Machine-learning estimates, not calculations

The O_As substitutional defect in the first coordination shell of a single P atom replacing As in zinc-blende GaAs was studied in estimated HSE06, where its fixed-charge binding energy (q = +1) equals 0.1 eV.
Within estimated HSE06, tin in place of one silicon atom paired with interstitial hydrogen in 4H-SiC (space group P63mc) (remark: shallow levels aren't counted) is found to have a transition level above valence band (+1/-1) of 1.81 eV.
Within ML-HSE06, Fe on Al moving with a neighbouring V_Al with charge -1 in α-Al2O3 is found to have a long-range migration barrier of 2.79 eV.
An extra, interstitial carbon atom next to a potassium atom at an interstitial site in m-HfO2 was studied in ML-predicted HSE06, where its binding energy (positive if they attract) (Fermi level at mid-gap) equals 0.1 eV.
Within ML-estimated r2SCAN, interstitially diffusing Ba in charge state +2 in AlN (wurtzite) is found to have a migration barrier of 1.24 eV.
Within estimated HSE06, the nearest-neighbour configuration of Sn on the Ga sublattice and one O atom in an interstitial position in wurtzite GaN (space group P63mc) is found to have a binding energy (positive if they attract) (Fermi level at the valence band's top) of -0.42 eV.
A Cu interstitial beside a Cl atom occupying an O site in A-La2O3 was studied in surrogate HSE06 (remark: shallow levels aren't counted), where its +3/+2 level relative to the VBM equals 1.75 eV.
Within estimated HSE06, a complex of one Cl atom in an interstitial position and Nb at a site normally held by Si at nearest-neighbour separation in zircon (ZrSiO4) is found to have an association energy for Nb_Si(+1) + Cl_i(-1) → Nb_Si–Cl_i(0) of 1.34 eV.
Within estimated HSE06, C replacing an O atom paired with Nb substituting for Si in α-quartz SiO2 (remark: shallow levels aren't counted) is found to have a -1/-2 ionization level above the VBM of 7.13 eV.
Within ML-HSE06, interstitial Cu as a nearest neighbour of a single Mn atom replacing Sn in litharge-type SnO is found to have a binding energy of the 0 complex of 0.64 eV.
The Ge_Cu-In_Cu complex in Cu2O (space group Pn-3m) was studied in estimated HSE06, where its binding energy (positive if they attract) (between neutral defects) equals 0.18 eV.
Within ML-estimated HSE06, S on P's site next to Ti on In's site in zinc-blende InP (space group F-43m) is found to have an energy gain upon S_P(+1) + Ti_In(+1) → S_P–Ti_In(+2) of -0.5 eV.
B on Ga's site next to In on Ga's site in β-Ga2O3 was studied in ML-estimated HSE06, where its binding energy with the Fermi level at the host's own trapped hole's level equals 0.16 eV.
Within ML-estimated HSE06, Sn on Si's site next to interstitial Fe in diamond cubic Si (space group Fd-3m) is found to have a stabilization energy of the pair in Sn_Si(0) + Fe_i(0) → Sn_Si–Fe_i(0) of -0.01 eV.
Ge_int carrying total charge +1 in BN (zinc-blende) was studied in ML-HSE06, where its migration barrier equals 1.99 eV.
Within surrogate r2SCAN, migration of interstitial Au in ZrO2 (space group P21/c) (monoclinic, charge +1) is found to have an activation energy for migration of 2.45 eV.
Within ML-predicted HSE06, Y at a site normally held by In immediately neighbouring Be on the In sublattice in bixbyite In2O3 is found to have a binding energy of the -1 complex of 0.19 eV.
Sr_Cu bound to a nearest-neighbour Cu vacancy in fcc Cu was studied in surrogate r2SCAN, where its diffusion barrier equals 1.2 eV.
Within ML-estimated HSE06, Au on C's site next to Mg on C's site in diamond (remark: shallow levels aren't counted) is found to have a position of the -1/-2 level above the VBM of 3.77 eV.
The Li_Al substitutional defect and C on the As sublattice on neighbouring sites in zinc-blende AlAs (space group F-43m) was studied in ML-estimated HSE06, where its Fermi-level-dependent binding energy at mid-gap equals -0.55 eV.
A vacancy on the P sublattice with an extra Fe atom between lattice sites as its nearest neighbour in zinc-blende GaP was studied in ML-predicted HSE06, where its binding energy (positive if they attract) (v_P(-1) + Fe_i(+1) → v_P–Fe_i(0)) equals 1.62 eV.
Within ML-estimated HSE06, Ta substituting for Hf paired with the O vacancy in hafnon, HfSiO4 is found to have a stabilization energy of the pair in Ta_Hf(-2) + v_O(-2) → Ta_Hf–v_O(-4) of 0.99 eV.
A nearest-neighbor pair of Sr in place of one La atom and a Re_La substitution in rhombohedral LaAlO3 (space group R-3c) was studied in surrogate HSE06, where its binding energy of the neutral pair equals 3.73 eV.
Pt on interstitial sites, q = 0 in WSe2 (bulk 2H) was studied in estimated r2SCAN, where its migration barrier equals 1.31 eV.
W substituting for Zn in the first coordination shell of O occupying one Te site in zinc-blende ZnTe was studied in surrogate HSE06, where its defect-pair binding energy for O_Te(0) + W_Zn(0) → O_Te–W_Zn(0) equals 0.42 eV.
A complex of Nb replacing a Ti atom and Zn at a Ti site in anatase TiO2 was studied in surrogate HSE06, where its binding energy at E_F = the conduction band's bottom equals 0.28 eV.